# Learned estimates of DFT results for materials that may not exist

Crystal	Symmetry	Case	Functional	Remark	Result
single-layer MoTe2 in contact with NbC(100)	-	-	ML-r2SCAN+rVV10	-	unrelaxed work of separation 0.74 J/m²
monoclinic Ba4SrTa3Ti3Al3O28	P2, no. 3	-	ML-r2SCAN	-	mean electron effective mass 6.6 electron masses
beryllium in aluminum at 500 K	-	-	ML-r2SCAN	-	free energy of segregation to grain boundaries -0.38 eV
a-Ni48Ta42Si10	-	-	ML-r2SCAN	a learned potential made the glass	density 12.91 g/cm³
non-crystalline Ag37Ge16Se25Te22	-	-	ML-r2SCAN	a learned potential made the glass	static dielectric constant 21.4
non-crystalline 51.5La2O3–30.3MgO–18.2HfO2 (mol%)	-	-	ML-r2SCAN	a learned potential made the glass	static dielectric constant 24.0
Cr(110) on top of BeO(11−20)	-	-	ML-r2SCAN+rVV10 with HSE06 band edges	-	electron barrier 4.85 eV
In0.6875Ga0.3125As0.1875Sb0.8125/In0.6875Ga0.3125Sb on In0.375Al0.625Sb(001)	-	-	ML-HSE06 + spin-orbit coupling	this method failed a lab check	hole barrier from the first layer into the second -0.12 eV
tetragonal KBaBiO4	I4mm, no. 107	-	ML-r2SCAN+rVV10	-	mean lattice thermal conductivity with one isotope of each element at 300 K by the Boltzmann equation in r2SCAN 2.68 W/(m K)
orthorhombic CuGa2AsTe2	Cmc21, no. 36	-	ML-r2SCAN+rVV10	-	predicted band gap 0.43 eV
cubic barium magnesium tungstate (Ba2MgWO6)	Fm-3m, no. 225	(111) slab, from the bulk band edges	ML-r2SCAN	-	ionization potential 4.16 eV
cubic C3H3LiMnO6	P213, no. 198	-	ML-r2SCAN+U	-	hole mass 30.9 m_e
tetragonal Ba2YAgTi4O12	I4/mmm, no. 139	-	ML-HSE06	-	electronic permittivity 5.24
hexagonal Tm5Si3As (11-22)	P63/mcm, no. 193	-	ML-r2SCAN	-	work function 3.49 eV
InAs/In0.0625Ga0.9375As0.0625P0.9375 heterojunction, (110) orientation, at the in-plane lattice constant of GaSb	-	-	ML-HSE06 + spin-orbit coupling	this method failed a lab check	electron barrier from the first layer into the second 0.16 eV
tetragonal TaRu(101)/trigonal La2O3(0001) interface	-	-	ML-r2SCAN+rVV10	this method failed a lab check	work of separation 2.07 J/m²
4H-SiC(000-1) with a La3Se4 overlayer	-	-	ML-r2SCAN with HSE06 band edges	this method failed a lab check	electron barrier 2.32 eV
β-Ga2O3(100) with a ScCo2 overlayer	-	-	ML-r2SCAN with HSE06 band edges	this method failed a lab check	electron barrier 0.08 eV
β-Al1.5In0.25Ga0.25O3/β-Al1.25Ga0.75O3 heterojunction, (010) orientation, at the in-plane lattice constant of β-Al0.5Ga1.5O3	-	-	an ML model of a dielectric-dependent hybrid + spin-orbit coupling	this method failed a lab check	electron barrier from the first layer into the second 0.37 eV
rhombohedral Sc2BiSb (01-18)	R-3m, no. 166	-	ML-r2SCAN+rVV10	-	work function 4.28 eV
tetragonal ScLu3Ga	I4mm, no. 107	-	ML-r2SCAN	-	formation energy -0.23 eV per atom
rhombohedral Cs3BN2	R-3, no. 148	Be substituting for B, in the growth that favours it most	ML-r2SCAN+rVV10 with HSE06 band edges	further charges may be stable	formation energy with Fermi level in mid gap 0.83 eV
B2 ZrIr	-	-	ML-r2SCAN	-	plasma frequency 7.35 eV
Fe4Pd	I4/m	(321) surface	ML-r2SCAN	-	work function 4.17 eV
monoclinic In2FeBr8	C2/m, no. 12	-	ML-r2SCAN+U	-	hole mass 14.2 m_e
non-crystalline Si0.74Zr0.17Al0.09O0.978N0.652	-	-	ML-r2SCAN with HSE06's shift	a learned potential made the glass; this method failed a lab check	predicted Tauc gap 3.92 eV
non-crystalline 47Al2O3–27B2O3–26Y2O3 (mol%)	-	-	ML-r2SCAN+rVV10	a learned potential made the glass	Young's modulus 107 GPa
orthorhombic Bi3TaS7 (010)	C2221, no. 20	-	ML-r2SCAN	-	ionization potential 5.61 eV
cubic CoAl(111)/trigonal MgBr2(0001) Schottky contact	-	-	ML-r2SCAN+rVV10 with HSE06 band edges	this method failed a lab check	electron barrier 0.98 eV
tetragonal CaLaRh2N2	P-4m2, no. 115	N vacancy (V_N) diffusion, path: the easiest	ML-r2SCAN on a learned potential's paths	-	migration barrier 1.78 eV
tetragonal Cu2VS3 (101)	P42/mnm, no. 136	-	ML-r2SCAN	-	surface energy 0.41 J/m²
monoclinic HgGa2Se3	C2/m, no. 12	neutral Hg vacancy, Hg-rich	ML-r2SCAN	-	formation energy 0.89 eV